# Neural-network predictions for real and hypothetical materials

crystal & theory & free energy of grain boundary segregation [eV] \\
\hline
O dissolved in Ti at 450 K & ML-r²SCAN & -0.12 \\
H dissolved in Ni at 850 K & ML-r²SCAN & -0.26 \\
In in Ag at 800 K & ML-r²SCAN & -0.11 \\
Re dissolved in Mo at 650 K & ML-r²SCAN & -0.30 \\
Ca dissolved in Pd at 750 K & ML-r²SCAN & -0.52 \\
Y dissolved in Ag at 400 K & ML-r²SCAN & -0.48 \\
Ga dissolved in Al at 700 K & ML-r²SCAN & -0.24 \\
Zr in Ag at 900 K & ML-r²SCAN & -0.12 \\
I dissolved in Ru at 750 K & ML-r²SCAN & -1.42 \\
Hf dissolved in Au at 450 K & ML-r²SCAN & -0.19 \\
Se in Ni at 650 K & ML-r²SCAN & -0.90 \\
Ru in Ni at 550 K & ML-r²SCAN & -0.23 \\